Calculated results with some random noise added

formula & symmetry & case & method & remark & result \\
\hline
monoclinic HfO2 & P21/c & F on O's site next to Sn on Hf's site & approximate HSE06 & - & transition level below conduction band (+1/-1) 2.12 eV \\
diamond cubic silicon & Fd-3m & substitutional gold atom adjacent to a substitutional selenium atom & approximate HSE06 & - & transition level below conduction band (0/-1) 0.71 eV \\
sapphire (alumina) & - & lanthanum-on-aluminum substitution adjacent to an aluminum vacancy & approximate HSE06 & La_Al–v_Al(+2) can rearrange into a lower defect; the host may rearrange around La_Al–v_Al(+2); La_Al–v_Al(0) can rearrange into a lower defect; the host may rearrange around La_Al–v_Al(0); La_Al–v_Al can rearrange into a lower defect & transition level below conduction band (+2/0) 7.01 eV \\
4H-silicon carbide & - & sulfur-on-carbon substitution adjacent to interstitial fluorine & approximate HSE06 & - & transition level below conduction band (+1/0) 0.25 eV \\